ML estimates (not first-principles results)

With ML-r2SCAN+U, we obtain for Na5O6 in P2/m a formation energy of -1.15 eV/atom. With ML-r2SCAN, we obtain for Ca5Si6Ge2P6N8 in C2/c a formation energy of -0.98 eV/atom. With ML-r2SCAN, we obtain for CoRuAlGe in F-43m a formation energy of -0.38 eV/atom. Calculations on Sc3Cu6SnP6 in R3m with ML-r2SCAN yield a formation energy of -0.67 eV/atom. With ML-r2SCANh, we obtain for AlB12C6N10 in Amm2 a formation energy of -0.98 eV/atom. With ML-r2SCAN, we obtain for YCu6IrPd4 in P4/mmm a formation energy of -0.23 eV/atom. With ML-r2SCAN, we obtain for SnSc3 in R-3m a formation energy of -0.43 eV/atom. With ML-r2SCAN, we obtain for ScVMoB6 in Pbam a formation energy of -0.74 eV/atom. With ML-r2SCAN, we obtain for Sm3SnC in Pm-3m a formation energy of -0.69 eV/atom. With ML-r2SCAN, we obtain for Ca9Cd3H20Br4 in Cmcm a formation energy of -0.77 eV/atom. With ML-HSE06+D3, we obtain for Sr3MgAg6B2P5 in Cc a formation energy of -0.50 eV/atom. Calculations on PtNbMn in Imma with ML-r2SCAN yield a formation energy of -0.45 eV/atom.